Surrogate-model predictions for possibly hypothetical materials

tetragonal SrGa$_{4}$ (112)/cubic FeS$_{2}$ (100)
functional: ML-r2SCAN+rVV10 with HSE06 band edges
remark: this method failed a lab check
electron barrier: 0.43 eV

cubic AuZn (110)/cubic PbTiO$_{3}$ (100)
functional: ML-r2SCAN+rVV10 with HSE06 band edges
remark: this method failed a lab check
electron barrier: 0.37 eV

hexagonal Hf$_{2}$S (10$\bar{1}$0)/antifluorite K$_{2}$Te (111)
functional: ML-r2SCAN+rVV10 with HSE06 band edges
remark: this method failed a lab check
electron barrier: 0.78 eV

Pbam Ti9Se2(010) on P63/m Si3N4(11-20), fit 3
functional: ML-r2SCAN+rVV10 with HSE06 band edges
remark: this method failed a lab check
electron barrier: 3.15 eV

cubic Co$_{2}$MnGa (100)/PbFCl-type LaSF (001)
functional: ML-r2SCAN+rVV10 with HSE06 band edges
remark: this method failed a lab check
electron barrier: -0.09 eV

rhombohedral Ni$_{3}$Se$_{2}$ (10$\bar{1}$1)/tetragonal CdSiAs$_{2}$ (110)
functional: ML-r2SCAN+rVV10 with HSE06 band edges
remark: this method failed a lab check
electron barrier: 0.80 eV

fcc Co (100)/cubic GaN (100)
functional: ML-r2SCAN+rVV10 with HSE06 band edges
remark: this method failed a lab check
electron barrier: 1.33 eV

hexagonal TaS$_{2}$ (0001)/rock-salt LiF (100)
functional: ML-r2SCAN+rVV10 with HSE06 band edges
remark: this method failed a lab check
electron barrier: 5.58 eV

tetragonal TiAl$_{3}$ (101)/trigonal SnSe$_{2}$ (0001)
functional: ML-r2SCAN+rVV10 with HSE06 band edges
remark: this method failed a lab check
electron barrier: 0.24 eV

cubic ScSb (100)/rhombohedral B (01$\bar{1}$2)
functional: ML-r2SCAN+rVV10 with HSE06 band edges
remark: this method failed a lab check
electron barrier: 1.32 eV

orthorhombic Ti$_{3}$B$_{4}$ (001)/cubic Li$_{2}$Se (110)
functional: ML-r2SCAN+rVV10 with HSE06 band edges
remark: this method failed a lab check
electron barrier: 0.68 eV

P63/mmc Tl(0001) on Ia-3 Dy2O3(110)
functional: ML-r2SCAN+rVV10 with HSE06 band edges
remark: this method failed a lab check; 4f levels left out
electron barrier: 2.11 eV

AlB2-type ThNi$_{2}$ (10$\bar{1}$1)/tetragonal ZnSiAs$_{2}$ (100)
functional: ML-r2SCAN+rVV10 with HSE06 band edges
remark: this method failed a lab check
electron barrier: 1.05 eV

cubic Fe (110)/X$_{1}$-La$_{2}$SiO$_{5}$ (010)
functional: ML-r2SCAN+rVV10 with HSE06 band edges
remark: this method failed a lab check
electron barrier: 2.28 eV

rutile RuO$_{2}$ (100)/anti-PbCl2-type Cs$_{2}$S (100)
functional: ML-r2SCAN+rVV10 with HSE06 band edges
remark: this method failed a lab check
electron barrier: 2.93 eV

α-Al (111)/cubic Mg$_{2}$Ge (111)
functional: ML-r2SCAN+rVV10 with HSE06 band edges
remark: this method failed a lab check
electron barrier: 0.13 eV

P4/nmm InBi(001) on Pnma NdRhO3(100)
functional: ML-r2SCAN+rVV10 with HSE06 band edges
remark: this method failed a lab check; 4f levels left out
electron barrier: 1.01 eV

bcc Nb (110)/trirutile MgSb$_{2}$O$_{6}$ (101)
functional: ML-r2SCAN+rVV10 with HSE06 band edges
remark: this method failed a lab check
electron barrier: -0.20 eV

I4/m Nb5Te4(100) on Pnma CaTiO3(001)
functional: ML-r2SCAN+rVV10 with HSE06 band edges
remark: this method failed a lab check
electron barrier: 0.30 eV

tetragonal Nb$_{5}$Se$_{4}$ (100)/cubic CdTe (100)
functional: ML-r2SCAN+rVV10 with HSE06 band edges
remark: this method failed a lab check
electron barrier: 0.31 eV

Fm-3m TaN(100) on R-3m B(10-11)
functional: ML-r2SCAN+rVV10 with HSE06 band edges
remark: this method failed a lab check
electron barrier: 1.72 eV

B2 TiTc (100)/zinc-blende BeTe (100)
functional: ML-r2SCAN+rVV10 with HSE06 band edges
remark: this method failed a lab check
electron barrier: 1.59 eV

cubic TiN (100)/tetragonal Ba$_{2}$OTe (001)
functional: ML-r2SCAN+rVV10 with HSE06 band edges
remark: this method failed a lab check
electron barrier: 0.27 eV

cubic CoSi$_{2}$ (110)/cubic ZnSe (100)
functional: ML-r2SCAN+rVV10 with HSE06 band edges
remark: this method failed a lab check
electron barrier: 1.32 eV

film of PtIn2(111) [Fm-3m] on RbLaS2(0001) [R-3m]
functional: ML-r2SCAN+rVV10 with HSE06 band edges
remark: this method failed a lab check
electron barrier: 3.04 eV

Pm-3m Ti3AlC(110) on P63/mmc MoSe2(0001)
functional: ML-r2SCAN+rVV10 with HSE06 band edges
remark: this method failed a lab check
electron barrier: 0.58 eV

R-3m Bi3Se4(0001) on Pm-3m SrTiO3(110)
functional: ML-r2SCAN+rVV10 with HSE06 band edges
remark: this method failed a lab check
electron barrier: 0.92 eV

P4/mmm MnPt(001) on Fm-3m KBr(100)
functional: ML-r2SCAN+rVV10 with HSE06 band edges
remark: this method failed a lab check
electron barrier: 2.16 eV

anti-ThCr2Si2-type Gd$_{2}$BiO$_{2}$ (001)/cubic BaZrO$_{3}$ (100)
functional: ML-r2SCAN+rVV10 with HSE06 band edges
remark: this method failed a lab check; 4f levels left out
electron barrier: 0.27 eV

orthorhombic TaNi$_{3}$ (010)/hexagonal CdS (0001)A
functional: ML-r2SCAN+rVV10 with HSE06 band edges
remark: this method failed a lab check
electron barrier: 0.29 eV

cubic Pd$_{13}$Te$_{3}$ (110)/tetragonal SrTiN$_{2}$ (001)
functional: ML-r2SCAN+rVV10 with HSE06 band edges
remark: this method failed a lab check
electron barrier: 0.82 eV

rhombohedral Ti$_{2}$O$_{3}$ (11$\bar{2}$0)/orthorhombic La$_{4}$O$_{4}$Se$_{3}$ (010)
functional: ML-r2SCAN+rVV10 with HSE06 band edges
remark: this method failed a lab check
electron barrier: 0.29 eV